# Estimates from a network trained on simulations for known or invented materials (not calculations)

- La<sub>2</sub>Ni<sub>4</sub>IrGa<sub>3</sub> [P-4m2]: ML-DFT (r2SCAN) formation energy -0.52 eV/atom
- MnNi<sub>3</sub>Pb<sub>16</sub>Se<sub>5</sub>S<sub>15</sub> [P-42<sub>1</sub>m]: ML-DFT (r2SCAN) electron effective mass 1.09 m_e
- Au(111)/1L arsenene junction: ML-r2SCAN+rVV10 with HSE06 band edges (remark: this method failed a lab check) electron barrier 0.71 eV
- bcc Nb, Zr as a dilute alloying solute: ML-DFT (r2SCAN) heat of solution from its element 0.41 eV
- Pnma SnSe(100) on I-42d AgInSe2(110): ML-r2SCAN+rVV10 (remark: this method failed a lab check) work of separation 0.33 J/m²
- FeAs<sub>4</sub> [C222<sub>1</sub>], Te dopant on an As site, growth conditions giving the lowest defect formation energy: ML-r2SCAN with HSE06 band edges (remark: further charges may be stable) formation energy with Fermi level in mid gap 0.63 eV
- Sc<sub>3</sub>Au<sub>2</sub>Bi<sub>2</sub> [Immm], (110)-oriented surface: ML-r2SCAN+rVV10 surface energy 0.85 J/m2
- Bi<sub>4</sub>P<sub>2</sub>O<sub>11</sub> [P-1], vacant P site: ML-r2SCAN with HSE06 band edges (remark: further charges may be stable) transition level above valence band (0/-1) 1.44 eV
- Ta<sub>2</sub>TiAg<sub>5</sub>GeTe<sub>12</sub> [C2/m]: ML-hybrid DFT (HSE06) estimated band gap 0.00 eV
- Au(110)/Cd<sub>2</sub>GeAs<sub>4</sub>(001) stack: ML-r2SCAN+rVV10 with HSE06 band edges (remark: this method failed a lab check) electron barrier 0.62 eV
- Ca(111) on a rock salt-type MgO(110) substrate: ML-r2SCAN+rVV10 (remark: this method failed a lab check) work of separation 1.80 J/m²
- HfH<sub>2</sub>(112) on top of CdF<sub>2</sub>(111), fit 3: ML-r2SCAN+rVV10 (remark: this method failed a lab check) work of separation 1.79 J/m²
- NaMgCoH<sub>6</sub> [F-43m]: ML-DFT (r2SCAN) estimated band gap 2.74 eV
- CdSb<sub>2</sub>Se<sub>4</sub> [Fd-3m], (110)-oriented surface, from the bulk band edges: ML-hybrid DFT (HSE06) ionization potential 5.29 eV
- ScPI bilayer: ML-r2SCAN+rVV10 (remark: this method failed a lab check) work of separation 0.264 J/m²
- amorphous germanium-sulfur (58 at.% Ge and 42 at.% S): ML-r2SCAN with HSE06's shift (remark: a learned potential made the glass; this method failed a lab check) estimated Tauc gap 0.64 eV
- BaIn2P2 [R-3m]: ML-r2SCAN+rVV10 formation energy -0.76 eV/atom
- bilayer PbSe: ML-r2SCAN+rVV10 (remark: this method failed a lab check) work of separation 0.359 J/m²
- HfV<sub>2</sub>O<sub>7</sub> [Pa-3], Po dopant on an O site, growth conditions giving the lowest defect formation energy: ML-r2SCAN with HSE06 band edges (remark: further charges may be stable) formation energy with Fermi level in mid gap 1.57 eV
- ZnCrP<sub>2</sub>O<sub>7</sub> [P-1]: ML-hybrid DFT (HSE06) estimated band gap 4.05 eV
- KDyTh2O6 [P-3m1]: ML-DFT (r2SCAN) formation energy -3.62 eV/atom
- Ca8AlV15O32 [R-3m]: ML-r2SCAN+U bulk modulus 154 GPa
- LiDySiO4 [P21/c], (12-1) surface: ML-DFT (r2SCAN) (remark: 4f levels left out) ionization potential 6.45 eV
- SrCa<sub>2</sub>YZn [P4/mmm]: ML-DFT (r2SCAN) formation energy -0.03 eV/atom